Estimates, from a fitted model

ML-estimated melting point T_m [kelvin]
AlSc<sub>2</sub>Dy<sub>2</sub>Rb<sub>3</sub>O<sub>9</sub> | 1994
P6/mmm Pt2Sc | 2114
IBr<sub>3</sub> | 340
Mg<sub>0.7</sub>Ba<sub>0.3</sub>F<sub>2</sub> | 1275
Mn<sub>2</sub>O | 1634
Pt<sub>4</sub>Zr<sub>3</sub> | 1898